Values estimated by a neural network for materials that may not exist

orthorhombic Sn2Ba5P6 [Pbam] / ML-r2SCAN+rVV10 / lattice vibrational free energy at 1000 K: -435 meV/atom
monoclinic Cu2KPSe4 [P2/m] / ML-DFT-r2SCAN / lattice vibrational free energy at 1000 K: -452 meV/atom
In4AlP5 [I-4] / ML-DFT-r2SCAN / lattice vibrational free energy at 1000 K: -343 meV/atom
orthorhombic ZnCu2Te2Se [Cmc21] / ML-r2SCAN+rVV10 / lattice vibrational free energy at 1000 K: -466 meV/atom
rhombohedral Sn10AgSc10La2 [R3m] / ML-DFT-r2SCAN / lattice vibrational free energy at 1000 K: -445 meV/atom
tetragonal Rh3DySeS8 [P4/mmm] / ML-DFT-r2SCAN / lattice vibrational free energy at 1000 K: -315 meV/atom
orthorhombic Al4NiBa [Cmcm] / ML-DFT-r2SCAN / lattice vibrational free energy at 1000 K: -354 meV/atom
NiPdFe2 [P21/m] / ML-DFT-r2SCAN / lattice vibrational free energy at 1000 K: -362 meV/atom
monoclinic SnCu2O4 [Pm] / ML-DFT-r2SCAN / lattice vibrational free energy at 1000 K: -223 meV/atom
CaSiIn [Pnma] / ML-DFT-r2SCAN / lattice vibrational free energy at 1000 K: -402 meV/atom
AlNiSi3 [I4mm] / ML-DFT-r2SCAN / lattice vibrational free energy at 1000 K: -262 meV/atom
orthorhombic PtSnTe5 [Cmcm] / ML-r2SCAN+rVV10 / lattice vibrational free energy at 1000 K: -517 meV/atom
HfZrGe4 [Amm2] / ML-DFT-r2SCAN / lattice vibrational free energy at 1000 K: -390 meV/atom
cubic Zr3Na4O8 [P4132] / ML-DFT-r2SCAN / lattice vibrational free energy at 1000 K: -239 meV/atom
hexagonal Sc17Ba2 [P63/mmc] / ML-DFT-r2SCAN / lattice vibrational free energy at 1000 K: -422 meV/atom
orthorhombic TiCa2S4 [Cmmm] / ML-DFT-r2SCAN / lattice vibrational free energy at 1000 K: -329 meV/atom